ML-PBEsol gives Dy8Ni16B16C7N (I4/mmm) a bulk resistivity at room temperature of 42.2 micro-ohm cm.
ML-r²SCAN+rVV10 gives Y₂CaTe₂Se₂ (R3m) a predicted band-gap energy of 1.48 eV.
ML-HSE06 predicts that the (0 0 1) surface plane of WBi₂Se₆ (Cmce) (from the bulk band edges) has an ionization energy of 5.69 eV.
ML-r²SCAN gives NbTi (Imma) (remark: without LO-TO splitting) a highest optical phonon frequency at Γ of 240 1/cm.
ML-r²SCAN predicts that YSF (yttrium sulfide fluoride) (P6̄m2) has a mh* of 0.79 m0.
an ML model of a dielectric-dependent hybrid + SOC gives the LaGa₀.₇₅Al₀.₂₅O₃/BiAlO₃ heterojunction grown on PbTiO₃(001) (remark: this method failed a lab check) a CBM of BiAlO₃ relative to LaAl₀.₂₅Ga₀.₇₅O₃ of -2.14 eV.
an ML model of the study of adsorption in HSE06 (starting from r²SCAN's structures) gives the (001) surface of Ta2MoC2 (P4mm) a hydrogen adsorption energy calculated with the HSE06 hybrid functional of -0.23 eV.
ML-r²SCAN+U gives CaTiVP₃O₁₂ (Cc) a G of 54 GPa.
ML-r²SCAN with HSE06's shift gives amorphous Y₀.₅₉Si₀.₄₁O₁.₂₄N₀.₃₁ (remark: a learned potential made the glass; this method failed a lab check) a predicted Tauc gap of 4.65 eV.
ML-r²SCAN gives Zr4GaB (P4/nbm) a bulk elastic modulus of 118 GPa.
ML-r²SCAN gives InBaF₆ (P2/c) a mh* of 12.5 m0.
ML-r²SCAN+rVV10 gives Pm-3m SrTl(110) on F-43m BeS(111)B (remark: this method failed a lab check) an ideal work of separation of 1.30 J/m^2.
ML-r²SCAN with HSE06 band edges predicts that Te on Th's site in Ga6ThTe8 (P63/mmc) (in the growth that favours it most) (remark: further charges may be stable) has a formation energy for EF in the middle of the band gap of 1.26 eV.
ML-r²SCAN+rVV10 predicts that amorphous (BaO)₀.₄₃(ZrO₂)₀.₃₅(PbO)₀.₂₂ (remark: a learned potential made the glass) has a modulus of elasticity of 49.3 GPa.
ML-r²SCAN gives the (0 1 0) surface plane of InCdAgPo₃ (Cm) a specific surface energy of 0.21 J/m^2.
ML-r²SCAN+U and HSE06 predicts that MnVSbPbO₈ (P1̄) has a static dielectric constant ε0 of 17.3.
ML-r²SCAN gives the (1 0 0) surface plane of Pt₃W₂ (Fdd2) an E_vac − EF of 5.18 eV.
ML-r²SCAN gives Li₂Ag₆Ge₃PbS₈ (P6̄m2) a me* of 0.38 m0.
ML-r²SCAN predicts that HfY₂O₅ (Cmcm) (at a temperature of 300 K) has a lattice thermal conductivity without isotope scattering of 10.4 W/m-K.
ML-r²SCAN predicts that amorphous (Al₂O₃)₀.₃₇₉(ZrO₂)₀.₄₈₃(HfO₂)₀.₁₃₈ (remark: a learned potential made the glass) has a dielectric constant κ (static) of 15.0.
ML-r²SCAN+rVV10 predicts that the (1 1̄ 0) surface plane of Rb₂Sb₂TeSeS₂ (P1̄) has an ionization energy of 4.52 eV.
an ML model of a dielectric-dependent hybrid + SOC gives the Bi₀.₅La₀.₅GaO₃/LaY₀.₇₅Sc₀.₂₅O₃ heterojunction grown on SrTiO₃(001) (remark: this method failed a lab check) a VBM of La₀.₅Bi₀.₅GaO₃ relative to LaSc₀.₂₅Y₀.₇₅O₃ of 0.61 eV.
ML-r²SCAN on a learned potential's paths gives Va_Zn migration in ZnP₂O₆ (zinc metaphosphate) (C222₁) (ion charge: 2, path: the easiest) a migration barrier of 1.01 eV.
ML-r²SCAN+rVV10 gives LaRh (010) on top of Si (110) (remark: this method failed a lab check) an ideal work of separation of 2.41 J/m^2.
ML-r²SCAN predicts that Zn₂VTa₈Zr₂Y (Pmmn) has a plasma energy ħω_p of 3.07 eV.
ML-r²SCAN+rVV10 gives SnCuScLiTeS₆ (P2₁/c) a me* of 1.09 m0.
ML-r²SCAN+rVV10 gives amorphous (Sc₂O₃)₀.₃₂₅(ZrO₂)₀.₃₃₁(TiO₂)₀.₂₅₂(HfO₂)₀.₀₉₃ (remark: a learned potential made the glass) a modulus of elasticity of 138 GPa.
ML-r²SCAN with HSE06's shift predicts that amorphous (HfO₂)₀.₉₄(ZnO)₀.₀₆ (remark: a learned potential made the glass; this method failed a lab check) has a predicted Tauc gap of 5.41 eV.
ML-r²SCAN gives Ba3ScBiSb4 (C2/m) a predicted band-gap energy of 0.53 eV.
ML-r²SCAN+rVV10 with HSE06 band edges predicts that Al on Te's site in LiAlSnTe2Se (P1) (remark: further charges may be stable) has a (−/0) defect level above the top of the valence band of 1.03 eV.
ML-r²SCAN with HSE06 band edges predicts that a vacant strontium site in CdSr₄S₅ (P3̄m1) (at the defect's most favorable μ limit) (remark: further charges may be stable) has a formation energy for EF in the middle of the band gap of 1.03 eV.
ML-HSE06 predicts that NbInLa₂O₇ (Imma) has an electronic contribution to the dielectric constant of 4.40.